Rough figures, taken from calculations and perturbed at random.

For S replacing As at the interface between Al0.5Ga0.5As and the GaAs(001) substrate (at a coverage of 1.56 × 10¹⁴ atoms cm⁻²), the solute energy within Al0.5Ga0.5As referenced to that within GaAs at the approximate DFT-r2SCAN level of theory is about -0.15 eV.
We report the approximate DFT-HSE06 solute energy within In0.25Ga0.75As referenced to that within GaAs for Si in place of Ga or In at the interface of In0.25Ga0.75As on GaAs(001) (1.56×10¹⁴ per cm²) as -0.11 eV.
Q: What is the approximate DFT-HSE06 dopant energy difference (Si0.75Ge0.25 interior minus Si interior) for the Si0.75Ge0.25/Si(110) heterostructure with an interfacial Ge or Si atom replaced by Sn (at a coverage of 1.19 × 10¹⁴ atoms cm⁻²) (remark: the alloy is an ordered stand-in)? A: about 0.06 eV.
For the hydrogen interstitial at the interface between In0.25Ga0.75N and the GaN(0001) substrate (at a coverage of 2.85 × 10¹⁴ atoms cm⁻²), approximate DFT-r2SCAN gives the solute energy within In0.25Ga0.75N referenced to that within GaN as about -0.6 eV.
According to approximate DFT-HSE06, the dopant energy difference (Si0.5Ge0.5 interior minus Si interior) for the Si0.5Ge0.5/Si(111) heterojunction with Cu incorporated interstitially at the interface (at a coverage of 1.95 × 10¹⁴ atoms cm⁻²) (remark: another sort of site lies lower; the alloy is an ordered stand-in) equals about 0.19 eV.
